Machine-learning estimates, not calculations

{"formula": "zinc-blende SiC", "case": "Re at a site normally held by Si in the first coordination shell of the K_i defect", "xc": "estimated HSE06", "binding energy (positive if they attract) (Re_Si(+2) + K_i(+1) → Re_Si–K_i(+3)) [eV]": -0.7}
{"formula": "hexagonal BN", "case": "S at a N site paired with a Cu atom at an interstitial site", "xc": "surrogate HSE06", "complex binding energy, S_N(+1) + Cu_i(0) → S_N–Cu_i(+1) [eV]": 0.68}
{"formula": "ZnTe", "case": "Mn_Zn bound to a nearest-neighbour Zn vacancy with charge +1, zinc-blende", "xc": "ML-estimated r2SCAN", "rate-limiting migration barrier [eV]": 1.64}
{"formula": "sapphire (Al2O3)", "case": "vacant O site with Ta at a site normally held by Al as its nearest neighbour", "xc": "surrogate HSE06", "binding energy (positive if they attract) (Fermi level at the valence band's top) [eV]": -1.68}
{"formula": "rutile GeO2", "case": "Nb on Ge's site next to P on O's site", "xc": "ML-HSE06", "remark": "shallow levels aren't counted", "energy of the +1/0 transition below the conduction band bottom [eV]": 2.05}
{"formula": "sinoite (Si2N2O)", "case": "Y-on-Si substitution and the I-on-N substitution side by side", "xc": "ML-predicted HSE06", "remark": "shallow levels aren't counted", "location of ε(+2/+1) above the valence band edge [eV]": 0.38}
{"formula": "HfZrO4", "sg": "Pc", "case": "carbon substituting for oxygen next to indium on the hafnium site, an ordered alloy", "xc": "ML-estimated HSE06", "remark": "shallow levels aren't counted", "transition level above valence band (+3/+1) [eV]": 3.11}
{"formula": "silicon", "case": "Au-on-Si substitution as a nearest neighbour of the Cu_i defect", "xc": "ML-HSE06", "remark": "shallow levels aren't counted", "0/-1 charge-state transition energy above the VBM [eV]": 0.74}
{"formula": "hafnia", "sg": "Pca21, orthorhombic", "case": "defect pair of a substitutional Lu impurity at the Hf site and vanadium at an interstitial site", "xc": "surrogate HSE06", "pair binding energy for Lu_{Hf}′ + vanadium_{i}• -> (Lu_{Hf}–vanadium_{i})× (energy cost of separating the pair) [eV]": 0.39}
{"formula": "alpha-SnO", "sg": "P4/nmm", "case": "S on O's site next to a vacancy of O", "xc": "surrogate HSE06", "binding energy, neutral complex from neutral partners [eV]": 0.21}
{"formula": "wurtzite GaN", "sg": "P63mc", "case": "Fe at an interstitial site with a single Si atom replacing N as its nearest neighbour", "xc": "ML-estimated HSE06", "remark": "shallow levels aren't counted", "charge transition level (+1/0) below the conduction band minimum [eV]": 1.34}
{"formula": "wurtzite ZnO", "case": "interstitial K atom and Ca substituting for Zn on neighbouring sites", "xc": "estimated HSE06", "stabilization energy of the pair in Ca_Zn(0) + K_i(+1) → Ca_Zn–K_i(+1) [eV]": 0.08}
{"formula": "InGaAs2", "sg": "P-4m2", "case": "W(i) in the 0 charge state, ordered zinc-blende", "xc": "surrogate HSE06", "migration enthalpy [eV]": 0.87}
{"formula": "C", "case": "Br interstitial in charge state 0, diamond-cubic", "xc": "ML-r2SCAN", "energy barrier for diffusion (excluding formation) [eV]": 4.52}
{"formula": "cubic Y2O3", "sg": "Ia-3", "case": "W_Y substitutional defect with Si on the Y sublattice as its nearest neighbour", "xc": "surrogate HSE06", "E_B (neutral) [eV]": 1.35}
{"formula": "β-Ga2O3", "case": "Al_Ga-Cu_Ga pair", "xc": "ML-estimated HSE06", "binding energy (positive if they attract) (Al_Ga(0) + Cu_Ga(-2) → Al_Ga–Cu_Ga(-2)) [eV]": 0.03}
{"formula": "LiTaO3", "sg": "R3c", "case": "Sb interstitial in the -1 charge state, rhombohedral", "xc": "estimated HSE06", "kinetic barrier to long-range diffusion [eV]": 0.76}
{"formula": "hexagonal La2O3", "case": "Hf-on-La substitution with C at a site normally held by La as its nearest neighbour", "xc": "ML-HSE06", "binding energy (positive if they attract) (C_La(+2) + Hf_La(+1) → C_La–Hf_La(+3)) [eV]": 0.47}
{"formula": "zinc-blende ZnSe", "sg": "F-43m", "case": "1NN complex of a single Br atom replacing Se with substitutional Zn on the Se site", "xc": "estimated HSE06", "charge-conserving binding energy for Br_Se(+1) + Zn_Se(0) → Br_Se–Zn_Se(+1) [eV]": 0.29}
{"formula": "α-quartz SiO2", "case": "N_i defect immediately neighbouring F substituting for O", "xc": "surrogate HSE06", "complex binding energy for total charge -2 [eV]": -0.2}
{"formula": "wurtzite AlN", "case": "nearest-neighbor pair of a Li_Al substitution and a Fe_Al substitution", "xc": "estimated HSE06", "remark": "shallow levels aren't counted", "transition level below conduction band (-1/-2) [eV]": 3.66}
{"formula": "rock-salt MgO", "case": "B on Mg's site next to interstitial C", "xc": "ML-predicted HSE06", "charge-neutral pair binding energy [eV]": 4.63}
{"formula": "zinc-blende GaP", "case": "Hf_Ga bound to a nearest-neighbour Ga vacancy in charge state -2", "xc": "ML-predicted HSE06", "kinetic barrier to long-range diffusion [eV]": 2.19}
{"formula": "bulk 2H-MoS2", "case": "Re_Mo-O_i pair", "xc": "estimated HSE06", "reaction energy gain for Re_Mo(+1) + O_i(0) → Re_Mo–O_i(+1) [eV]": 0.06}